Surrogate-model predictions

Calculations on Mo2B (101) on Ti3Al (10-10) with ML-estimated r2SCAN+rVV10 yield a work per unit area to separate the interface into two free surfaces of 4.8 J/m².
With ML-estimated r2SCAN+rVV10, we obtain for Cu3Al (021) on Co2FeAl (111) a work per unit area to separate the interface into two free surfaces of 3.9 J/m².
With ML-estimated r2SCAN+rVV10, we obtain for R-3m Bi3Se4(0001) on P63/mmc PtSn(10-10) a work per unit area to separate the interface into two free surfaces of 0.4 J/m².
Calculations on ScS (100) on AgGaTe2 (110) with ML-estimated r2SCAN+rVV10 (remark: this method failed a lab check: work of separation) yield a work per unit area to separate the interface into two free surfaces of 0.7 J/m².
Calculations on MnPd (110) on cubic CdS (111)A with ML-estimated r2SCAN+rVV10 (remark: this method failed a lab check: work of separation) yield a work per unit area to separate the interface into two free surfaces of 1.4 J/m².
Calculations on NdGa2 (0001) on InP (111)B with ML-estimated r2SCAN+rVV10 (remark: this method failed a lab check: work of separation) yield a work per unit area to separate the interface into two free surfaces of 2.8 J/m².
With ML-estimated r2SCAN+rVV10, we obtain for P-3m1 SrZn2P2(0001) on P-3m1 MgI2(0001) a work per unit area to separate the interface into two free surfaces of 0.3 J/m².
With ML-estimated r2SCAN+rVV10, we obtain for Be (0001) on V2C (111) a work per unit area to separate the interface into two free surfaces of 3.8 J/m².
Calculations on B (10-11) on Na2Te (111) with ML-estimated r2SCAN+rVV10 yield a work per unit area to separate the interface into two free surfaces of 1.1 J/m².
Calculations on Sm2O2S (01-11) on CsS (011) with ML-estimated r2SCAN+rVV10 yield a work per unit area to separate the interface into two free surfaces of 0.3 J/m².
Calculations on ScNi2 (110) on KBr (100) with ML-estimated r2SCAN+rVV10 (remark: this method failed a lab check: work of separation) yield a work per unit area to separate the interface into two free surfaces of 0.6 J/m².
Calculations on P4/nmm CaHBr(001) on P42/mnm MnO2(100) with ML-estimated r2SCAN+rVV10 yield a work per unit area to separate the interface into two free surfaces of 0.3 J/m².
Calculations on Fm-3m RbF(100) on Pmc21 InGaN2(100) [wurtzite (11-20)] with ML-estimated r2SCAN+rVV10 yield a work per unit area to separate the interface into two free surfaces of 1 J/m².
With ML-estimated r2SCAN+rVV10, we obtain for HfIr3 (110) on PtSi (101) a work per unit area to separate the interface into two free surfaces of 4.5 J/m².
Calculations on P63/mmc SrIn2P2(0001) on R-3m Ba3Nb2O8(0001) with ML-estimated r2SCAN+rVV10 yield a work per unit area to separate the interface into two free surfaces of 0.3 J/m².
Calculations on Fd-3m ScNi2(111) on Fm-3m Ag(100) with ML-estimated r2SCAN+rVV10 yield a work per unit area to separate the interface into two free surfaces of 2.6 J/m².
Calculations on Im-3m Na(111) on P-3m1 La2O2S(0001) with ML-estimated r2SCAN+rVV10 (remark: this method failed a lab check: work of separation) yield a work per unit area to separate the interface into two free surfaces of 0.4 J/m².
Calculations on R-3m Y2C(0001) on Pnma Pd3B(010) with ML-estimated r2SCAN+rVV10 yield a work per unit area to separate the interface into two free surfaces of 3 J/m².
With ML-estimated r2SCAN+rVV10, we obtain for Ni3Sn4 (100) on SrF2 (111) (remark: this method failed a lab check: work of separation) a work per unit area to separate the interface into two free surfaces of 0.6 J/m².
Calculations on I4/mmm TiAl3(101) on Pnma Ni2Si(001) with ML-estimated r2SCAN+rVV10 yield a work per unit area to separate the interface into two free surfaces of 4.5 J/m².
With ML-estimated r2SCAN+rVV10, we obtain for Im-3m Ta(110) on R3c BiAlO3(11-20) (remark: this method failed a lab check: work of separation) a work per unit area to separate the interface into two free surfaces of 3.6 J/m².
With ML-estimated r2SCAN+rVV10, we obtain for Rh2P (111) on Al (100) a work per unit area to separate the interface into two free surfaces of 3.1 J/m².
With ML-estimated r2SCAN+rVV10, we obtain for Ho (10-10) on SrBr2 (110) (remark: this method failed a lab check: work of separation) a work per unit area to separate the interface into two free surfaces of 1 J/m².
Calculations on TbZn (100) on Gd2Sn2O7 (110) with ML-estimated r2SCAN+rVV10 (remark: this method failed a lab check: work of separation) yield a work per unit area to separate the interface into two free surfaces of 2.5 J/m².